# A fitted model's guesses for possibly hypothetical materials

With ML-r²SCAN, we obtain for Ho$_2$FeHfRe$_4$Os$_4$(001) surface (space group P1) an E$_{surf}$ of 2.6 J m-2.
Calculations on NaYAsH(110) surface (space group P4/nmm) with ML-r2SCAN+rVV10 yield an E$_{surf}$ of 0.9 J m-2.
With ML-r²SCAN, we obtain for KGa(CO$_3$)$_2$(0001) surface (space group R-3) an E$_{surf}$ of 0.4 J m-2.
Calculations on CsK$_2$Rb$_6$Np$_9$O$_{36}$(10-1) surface (space group P2$_1$) with ML-r²SCAN yield an E$_{surf}$ of 0.3 J m-2.
With ML-r²SCAN, we obtain for BaRu$_2$B$_2$(110) surface (space group Fddd) an E$_{surf}$ of 1.3 J m-2.
With ML-r²SCAN, we obtain for zinc succinate(021) surface (space group C2) an E$_{surf}$ of 0.4 J m-2.
With ML-r2SCAN+rVV10, we obtain for ordered Zr$_{0.75}$Ti$_{0.25}$As$_2$(331) surface (space group Fm-3m) an E$_{surf}$ of 1.0 J m-2.
With ML-r2SCAN+D4, we obtain for diphosphorus trisulfide(100) surface (space group C2/m) an E$_{surf}$ of 0.1 J m-2.
With ML-r²SCAN, we obtain for Tc$_6$GeAs$_3$S$_4$(150) surface (space group Cmcm) an E$_{surf}$ of 1.0 J m-2.
Calculations on LaErSc$_2$O$_6$(001) surface (space group Pmc2$_1$) with ML-r²SCAN yield an E$_{surf}$ of 1.4 J m-2.
With ML-r2SCAN+rVV10, we obtain for ZrReSi(001) surface (space group P4/nmm) an E$_{surf}$ of 1.8 J m-2.
Calculations on Ti$_2$ReTc$_2$C$_5$(10-14) surface (space group R-3m) with ML-r²SCAN yield an E$_{surf}$ of 2.6 J m-2.